Machine-learning estimates, not calculations

{"compound": "P-62m Pd2Si(11-21) on I4/mmm Pa(110)", "method": "ML-predicted r²SCAN+rVV10", "work per unit area to separate the interface into two free surfaces [J/m2]": 3.48}
{"compound": "Nb3Ge (111)/Bi2Ru2O7 (111)", "method": "ML-predicted r²SCAN+rVV10", "work per unit area to separate the interface into two free surfaces [J/m2]": 3.89}
{"compound": "Fdd2 Sr3As4(110) on Pna21 ZnCl2(100)", "method": "ML-predicted r²SCAN+rVV10", "work per unit area to separate the interface into two free surfaces [J/m2]": 0.96}
{"compound": "Fm-3m KCl(100) on F-43m SiC(100)", "method": "ML-predicted r²SCAN+rVV10", "work per unit area to separate the interface into two free surfaces [J/m2]": 0.61}
{"compound": "CaZnF4 (001)/cubic C (100)", "method": "ML-predicted r²SCAN+rVV10", "work per unit area to separate the interface into two free surfaces [J/m2]": 0.47}
{"compound": "NbPd3 (112)/Pd2Si (11-21)", "method": "ML-predicted r²SCAN+rVV10", "work per unit area to separate the interface into two free surfaces [J/m2]": 3.61}
{"compound": "ZrMo2 (111)/RuAs2 (010)", "method": "ML-predicted r²SCAN+rVV10", "remark": "this method failed a lab check: work of separation", "work per unit area to separate the interface into two free surfaces [J/m2]": 3.79}
{"compound": "HoRh (110)/NiTe2 (0001)", "method": "ML-predicted r²SCAN+rVV10", "work per unit area to separate the interface into two free surfaces [J/m2]": 2.04}